Estimated by a model fitted to DFT

ML-estimated HSE06 hybrid DFT gives the tin-iron pair (Sn_Hf–Fe_i) in monoclinic HfO2 [No. 14] a binding energy for Sn_Hf^× + Fe_i^•••• -> (Sn_Hf-Fe_i)^•••• (positive if bound) of 0.23 eV.